GaCr2TiTa6Zr (Imma) | ML-r2SCAN meta-GGA | unscreened plasma frequency 2.82 eV
jacutingaite (Pt2HgSe3) | ML-r2SCAN meta-GGA | unscreened plasma frequency 1.53 eV
Al7Rh2Mg3 (C2/c) | ML-r2SCAN meta-GGA | unscreened plasma frequency 3.53 eV
LaRh3As (I4mm) | ML-r2SCAN meta-GGA | unscreened plasma frequency 3.24 eV
PtCuSbS2 (Cmc21) | ML-r2SCAN meta-GGA | unscreened plasma frequency 0.45 eV
Pb12Au4Sc (Pbca) | ML-r2SCAN meta-GGA | unscreened plasma frequency 3.45 eV
Bi3In4N2 (P4/mmm) | ML-r2SCAN+rVV10 | unscreened plasma frequency 4.04 eV
YbN2Ga2 (I4/mmm) | ML-r2SCAN meta-GGA | unscreened plasma frequency 2.48 eV
Mg3Si4Sn9B3Mo3 (Cmmm) | ML-r2SCAN meta-GGA | unscreened plasma frequency 2.84 eV
Ag2TaZn (Imm2) | ML-r2SCAN meta-GGA | unscreened plasma frequency 5.65 eV
Rh9Co7 (P3121) | ML-r2SCAN meta-GGA | unscreened plasma frequency 4.05 eV
Zr3Pd4P4 (P-1) | ML-r2SCAN meta-GGA | unscreened plasma frequency 1.58 eV
Pd3NiV2 (Pmm2) | ML-r2SCAN meta-GGA | unscreened plasma frequency 3.14 eV
Ti2Rh3Ga9 (P4/nbm) | ML-r2SCAN meta-GGA | unscreened plasma frequency 2.54 eV
BaY6Zn3 (P21/m) | ML-r2SCAN meta-GGA | unscreened plasma frequency 1.33 eV
Pt2Pd3Sb2 (C2/m) | ML-r2SCAN meta-GGA | unscreened plasma frequency 4.82 eV